Machine-learning estimates (not simulated directly):

ML-r2SCAN shifted to the HSE06 gap predicts that ammonium chloride (space group R3m) has an Abbe's number of 54.7.